Values estimated by a neural network for known or invented materials (not calculations).

- NaCuSnTe₂ (No. 62): ML-DFT (r2SCAN) shear modulus μ 15.1 GPa
- Mg₄Ge₃Si(BO₃)₈ (No. 2): ML-DFT (r2SCAN) shear modulus μ 116 GPa
- CuMg₂Se₆ (No. 61), copper–magnesium anti-site defect pair, charge: 0: ML-r2SCAN+rVV10 energy required to interchange two atoms on nearby lattice sites 0.53 eV
- NaScFeTe₃ (No. 11): ML-r2SCAN+rVV10 hole effective mass mp* 1.30 m0
- TaY3O6 (Cc): ML-r2SCANh (remark: without LO-TO splitting) ω_max(Γ) 682 cm-1
- Pt(001) on Li2O(111) (antifluorite structure): ML-r2SCAN+rVV10 with HSE06 band edges n-type Schottky barrier 4.66 eV
- Sr₂Mg₃O₅ (No. 47): ML-r2SCANh (remark: without LO-TO splitting) ω_max(Γ) 652 cm-1
- Cs₄Ni₃O₆ (No. 1): ML-r2SCAN+U bulk modulus B0 28.8 GPa
- CsTe (No. 166), missing Te atom, in the growth that favours it most: ML-r2SCAN+rVV10 with HSE06 band edges (remark: further charges may be stable) formation energy for EF in the middle of the band gap 0.44 eV
- Mg₄GaO₅F₁₁ (No. 92): ML-hybrid DFT (HSE06) ε_inf 1.99
- NaCa₄B₃N₆ (No. 166): ML-hybrid DFT (HSE06) estimated bandgap energy 3.59 eV
- monolayer WSe2 on Mo(110): ML-r2SCAN+rVV10 with HSE06 band edges (remark: this method failed a lab check) n-type Schottky barrier 0.74 eV
- amorphous Sr61Zr20Pb19 oxide: ML-r2SCAN+rVV10 (remark: a learned potential made the glass) elastic modulus 54 GPa
- GaAs0.125Sb0.875/In0.3125Ga0.6875As0.25Sb0.75 on GaSb(001): ML-HSE06 + spin-orbit coupling (remark: this method failed a lab check) Ev(GaAs₀.₁₂₅Sb₀.₈₇₅) - Ev(In₀.₃₁₂₅Ga₀.₆₈₇₅As₀.₂₅Sb₀.₇₅) 0.05 eV
- Li₄CrO₄ (010) (No. 2), from the bulk band edges: ML-r2SCAN+U ionization potential (IP) 3.93 eV
- non-crystalline Hf₂₆.₂Ge₆.₅Si₅.₈O₃₀.₈N₃₀.₈: ML-r2SCAN+rVV10 (remark: a learned potential made the glass) energy of formation -2.31 eV/atom